Machine-learning estimates, not calculations

cubic NiAl(110)/cubic ZrO2(111) | ML-r2SCAN+rVV10 (remark: this method failed a lab check: work of separation) | work of separation 0.91 J/m²
tetragonal NbRu(101)/hexagonal WC(10-10) | ML-r2SCAN+rVV10 | work of separation 5.23 J/m²
orthorhombic BaPd(111)/α-BaCu2Se2(001) | ML-r2SCAN+rVV10 (remark: this method failed a lab check: work of separation) | work of separation 1.8 J/m²
orthorhombic BaCl2(100)/cubic PbTe(100) | ML-r2SCAN+rVV10 | work of separation 0.46 J/m²
B2 PrHg(110)/monoclinic Ni3Sn4(100) | ML-r2SCAN+rVV10 | work of separation 2.5 J/m²
Cmcm FeAl6(001) on P63/mcm Zr5Ge3(10-10) | ML-r2SCAN+rVV10 | work of separation 3.4 J/m²
cubic Pd13Te3(111)/cubic C(111) | ML-r2SCAN+rVV10 (remark: this method failed a lab check: work of separation) | work of separation 3.82 J/m²
cubic V3Sn(111)/cubic Laves phase NdMg2(111) | ML-r2SCAN+rVV10 | work of separation 2.86 J/m²
cubic TaC(100)/tetragonal Ta2Si(101) | ML-r2SCAN+rVV10 | work of separation 3.36 J/m²
oP10-CrB4(101)/orthorhombic PtGe(001) | ML-r2SCAN+rVV10 | work of separation 2.37 J/m²
cubic Laves phase LuIr2(110)/L12 TmIn3(110) | ML-r2SCAN+rVV10 | work of separation 3.43 J/m²
orthorhombic BaAu2P4(001)/tetragonal SrAu2O4(112) | ML-r2SCAN+rVV10 | work of separation 2.22 J/m²
Fm-3m Ag(110) on R-3m PdCoO2(01-15) | ML-r2SCAN+rVV10 | work of separation 1.94 J/m²
rutile-type RuO2(110)/orthorhombic Y4C5(110) | ML-r2SCAN+rVV10 | work of separation 3.19 J/m²
orthorhombic CuSe2(010)/CsCl-type HoRh(100) | ML-r2SCAN+rVV10 | work of separation 3.46 J/m²
P42/mnm RuO2(100) on I-42d CuGaSe2(110) | ML-r2SCAN+rVV10 (remark: this method failed a lab check: work of separation) | work of separation 0.8 J/m²
R-3c LaCuO3(10-14) on Fm-3m Co2MnGe(110) | ML-r2SCAN+rVV10 | work of separation 3.24 J/m²
cubic Laves phase MgCu2(111)/face-centered cubic Rh(111) | ML-r2SCAN+rVV10 | work of separation 4 J/m²
P63/mmc RhTe(10-11) on Pmmn Cu3Al(100) | ML-r2SCAN+rVV10 | work of separation 2.09 J/m²
tetragonal NbTe4(110)/monoclinic Pt3Si(10-1) | ML-r2SCAN+rVV10 | work of separation 1.23 J/m²
Li(110)/Zr-terminated SrZrO3(010) interface | ML-r2SCAN+rVV10 (remark: this method failed a lab check: a work of adhesion's change between two substrates) | work of separation 1.07 J/m²
tetragonal Nb3B2(100)/CaF2-type NiSi2(110) | ML-r2SCAN+rVV10 | work of separation 3.49 J/m²
Td-TaIrTe4(001)/orthorhombic TiSi(001) | ML-r2SCAN+rVV10 | work of separation 0.85 J/m²
chalcopyrite MgGeAs2(110)/rhombohedral RbHoO2(10-11) | ML-r2SCAN+rVV10 | work of separation 1.03 J/m²